Ru2VZn2O12(0 1 1) surface (space group Pbcn, no. 60) by ML-r²SCAN => vacuum work function 6.73 eV
amorphous Ge0.9Ga0.1O1.95 on Ge by ML-r2SCAN with hybrid band edges (remark: a learned potential made the glass; this method failed a lab check) => conduction band offset (barrier for electrons) 1.30 eV
C2H12FN6O3P (space group Cm) by ML-r2SCAN and r2SCAN+rVV10 => total (electronic + ionic) dielectric constant 4.13
Al(100)/ML SnS by ML-r2SCAN+rVV10 => ideal work of separation (unrelaxed) 0.50 J/m2
eulytine-type bismuth germanate, P_Ge defect, in the growth limit that most favours this defect by ML-r2SCAN with HSE06 band edges (remark: further charges may be stable) => defect formation energy at mid-gap -0.04 eV
CaIrGa (space group P63/mmc) by ML-r²SCAN => ΔEf -0.60 eV per atom
BaHf3Ti6V2Sb5 (space group P42/mmc), (201) surface by ML-r²SCAN => surface energy γ 1.31 J/m2
ordered Mg0.5Zn0.5GeAs2 (space group I-4, no. 82), Sb_Ge defect, in the growth limit that most favours this defect by ML-r2SCAN+rVV10 with HSE06 band edges (remark: further charges may be stable) => defect formation energy at mid-gap 0.75 eV
P42/mnm Ti2N(111) on P4/nmm AgLaOS(102), fit 2 by ML-r2SCAN+rVV10 with HSE06 band edges (remark: this method failed a lab check) => φBn 0.25 eV
cubic ZnS(110) with a cubic YZn(110) overlayer by ML-r2SCAN+rVV10 with HSE06 band edges (remark: this method failed a lab check) => φBn 0.94 eV
cubic PtIn2(110)/orthorhombic SrCaGe(100) stack by ML-r2SCAN+rVV10 (remark: this method failed a lab check) => interfacial work of separation 1.33 J/m2
LaHF10Y2 (space group P2_1/m, no. 11) by ML-r²SCAN => me* 13.4 m₀
ScTlGeS4 (space group P2_1, no. 4) by ML-HSE => predicted band gap Eg 2.72 eV
cubic RbCl(110)/cubic In2O3(100) stack by ML-r2SCAN+rVV10 (remark: this method failed a lab check) => interfacial work of separation 0.93 J/m2
W14Ti8.3Si6.3O71.3 glass by ML-r2SCAN with HSE06's shift (remark: a learned potential made the glass; this method failed a lab check) => predicted optical band gap (Tauc) 4.15 eV
Be6Sr2BaAs6 (space group P-31m, no. 162), temperature: 300 by ML-r²SCAN => κL (avg., isotopically pure, 300 K, r2SCAN-BTE) 8.3 W/m-K
Ga2AlP3 (space group I-4m2) by ML-r2SCAN+rVV10 => me* 0.36 m₀
Pnma CaTiO3(100) on R-3c TeO3(12-32) by ML-r2SCAN+rVV10 with HSE06 band edges => hole barrier from CaTiO3 into TeO3 0.72 eV
ScPb5NaO12 (space group P2_1/m, no. 11) by ML-r2SCAN+rVV10 and HSE06 => electronic part of the relative permittivity (εel) 4.87
Cd3ZnSe4 (space group P-43m), Mg on Cd's site by ML-DD-RSH-CAM (remark: further charges may be stable) => trap level Et − Ev (0/-) 2.75 eV
SiSn (Sn fraction 0.0625)/SiGe (Ge fraction 0.78125) interface, coherently strained to (001)-oriented Si0.3125Ge0.6875 by ML-HSE06 + spin-orbit coupling (remark: this method failed a lab check) => hole barrier from Si0.9375Sn0.0625 into Si0.21875Ge0.78125 -0.38 eV
La0.5Y0.5Al0.5In0.5O3/LaAl0.5Y0.5O3 interface, coherently strained to (001)-oriented LaGaO3 by an ML model of a dielectric-dependent hybrid + spin-orbit coupling (remark: this method failed a lab check) => electron barrier from La0.5Y0.5Al0.5In0.5O3 into LaAl0.5Y0.5O3 0.49 eV
C18H14N2O4Zn (space group C2/c, no. 15) by ML-r2SCAN+rVV10 => me* 7.6 m₀
a-SiO2/(Ba,Ra)Ox/a-HfO2 (Ba:Ra = 50:50 in the interlayer) by ML-r²SCAN (remark: a learned potential made the glass; this method failed a lab check; the HfO2 is largely crystalline) => gate threshold voltage shift -1.271 V
Re(0001) in contact with α-cristobalite-type SiO2(101) by ML-r2SCAN+rVV10 (remark: this method failed a lab check) => interfacial work of separation 0.41 J/m2
P63/mmc Zr(0001) on R-3 NaBiO3(0001) by ML-r2SCAN+rVV10 (remark: this method failed a lab check) => interfacial work of separation 6.80 J/m2
NiSi2(110)/ML SnO by ML-r2SCAN+rVV10 with HSE06 band edges (remark: this method failed a lab check) => φBn 1.51 eV
ordered ClIn0.5Ga0.5S2 (space group I-42m, no. 121) by ML-r²SCAN (remark: without LO-TO splitting) => highest Γ-point phonon frequency 429 cm^-1
Ta11AuLu4O36 (space group P-1, no. 2) by ML-HSE => predicted band gap Eg 2.57 eV
LaInAsSe glass (atomic ratio La:In:As:Se = 69:8:12:11) by ML-r2SCAN+rVV10 (remark: a learned potential made the glass) => formation energy relative to the pure elements -0.82 eV per atom
bismuth selenide (space group C2/m, no. 12), F_Se defect, in the growth limit that most favours this defect by ML-r2SCAN+rVV10 with HSE06 band edges (remark: further charges may be stable) => defect formation energy at mid-gap 0.33 eV
Pd3Ba4O9(2 1 -1) surface (space group P1, no. 1), from the bulk band edges by ML-r²SCAN => ionization energy 4.30 eV